monoclinic Ba₃GaTiN₄ (C2, No. 5) / ML-r2SCAN meta-GGA / average electron effective mass 1.35 m_0
monoclinic Ni₂Nb₂O₇ (C2/m, No. 12) / ML-r2SCAN meta-GGA / average electron effective mass 2.52 m_0
tetragonal AgReO₄ (I4₁/a, No. 88) / ML-r2SCAN meta-GGA / average electron effective mass 1.44 m_0
trigonal TlAgTcBr₆ (P312, No. 149) / ML-r²SCAN+rVV10 / average electron effective mass 5.0 m_0
orthorhombic Sc₂PtO₄ (Cmce, No. 64) / ML-r2SCAN meta-GGA / average electron effective mass 0.76 m_0
CrTeBr (P3m1) / ML-r²SCAN+rVV10 / average electron effective mass 1.16 m_0
monoclinic Sr₄AlSnP₅ (P2/c, No. 13) / ML-r²SCAN+rVV10 / average electron effective mass 0.47 m_0
orthorhombic Li₈GeS₆ (Pna2₁, No. 33) / ML-r2SCAN meta-GGA / average electron effective mass 0.98 m_0
triclinic C₁₂H₂₀OS₄ (P1̄, No. 2) / ML-r²SCAN+rVV10 / average electron effective mass 4.8 m_0
monoclinic K₃Ba₂PaO₆ (C2/m, No. 12) / ML-r2SCAN meta-GGA / average electron effective mass 7.6 m_0
monoclinic CaVF₇ (P2₁/m, No. 11) / ML-r2SCAN meta-GGA / average electron effective mass 16.5 m_0
trigonal MgCdPH (P3m1, No. 156) / ML-r2SCAN meta-GGA / average electron effective mass 0.249 m_0
rhombohedral RaMg₆O(PO₄)₄ (R3̄m, No. 166) / ML-r2SCAN meta-GGA / average electron effective mass 0.48 m_0
triclinic Si₁₇H₂₂O₅S (P1, No. 1) / ML-r²SCAN+rVV10 / average electron effective mass 2.57 m_0
monoclinic Na₂MgSiO₄ (Pc, No. 7) / ML-r²SCAN, without spin-orbit coupling, over all directions / average electron effective mass 0.46 m_0
Mg4MnNiHg2O8 (I-4) / ML-r²SCAN+U / average electron effective mass 0.32 m_0
Sr3PbS2F4 (P21/c) / ML-r²SCAN+rVV10 / average electron effective mass 0.67 m_0
orthorhombic MnHfO₄ (Imma, No. 74) / ML-r²SCAN+U / average electron effective mass 1.30 m_0
orthorhombic Na₃Sm(BO₃)₂ (Pnma, No. 62) / ML-r2SCAN meta-GGA / average electron effective mass 0.55 m_0
monoclinic ordered Cs₀.₈₇₅K₂Rb₀.₁₂₅ZrF₆ (C2/m, No. 12) / ML-r2SCAN meta-GGA / average electron effective mass 4.8 m_0
monoclinic CsSr₄YAs₄ (C2/m, No. 12) / ML-r2SCAN meta-GGA / average electron effective mass 0.59 m_0
monoclinic Sr₃MoO₆ (P2₁/c, No. 14) / ML-r2SCAN meta-GGA / average electron effective mass 1.18 m_0
orthorhombic Cs(NH₃)₂NH₂ (C222₁, No. 20) / ML-r²SCAN+rVV10 / average electron effective mass 0.47 m_0
triclinic C₂H₂Cl₄O₃ (P1, No. 1) / ML-r²SCAN+rVV10 / average electron effective mass 5.3 m_0
RbPrZnTe3 (Cmcm) / ML-r²SCAN+rVV10 / average electron effective mass 0.52 m_0
BiSc3O6 (Pc) / ML-r2SCAN meta-GGA / average electron effective mass 1.28 m_0
monoclinic Be₂InAu₃F₁₆ (Pc, No. 7) / ML-r2SCAN meta-GGA / average electron effective mass 6.8 m_0
rhombohedral La₂MgPdO₆ (R3̄, No. 148) / ML-r2SCAN meta-GGA / average electron effective mass 1.74 m_0
rhombohedral NaAg₂InCl₆ (R3, No. 146) / ML-r²SCAN+rVV10 / average electron effective mass 0.42 m_0
Ag2CaP2Se6·8H2O (C2/c) / ML-r²SCAN+rVV10 / average electron effective mass 0.59 m_0
monoclinic Ba₄SrGe₂N₆ (Cc, No. 9) / ML-r2SCAN meta-GGA / average electron effective mass 0.49 m_0
monoclinic VSe₅ (C2, No. 5) / ML-r²SCAN+rVV10 / average electron effective mass 1.06 m_0